compound; space group; theory; result
lutetium aluminum oxide (LuAlO3); R3c, no. 161; ML-r²SCAN; optical dielectric constant calculated with r2SCAN 3.78
K2ZnPo2; P31m, no. 157; ML-r²SCAN; high-frequency dielectric constant 6.26
Sc3O3(PO4); R3m, no. 160; ML-r2SCAN0; high-frequency dielectric constant 3.13
MnAsC4·H2C; C2/c, no. 15; ML-HSE; high-frequency dielectric constant 4.80